These calculated values have been blurred a little, so none is exact

monoclinic hafnium oxide, Ca replacing Hf by approximate HSE06 (remark: the host may rearrange around Ca_Hf(0)) => (2−/0) transition level above the valence band 0.56 eV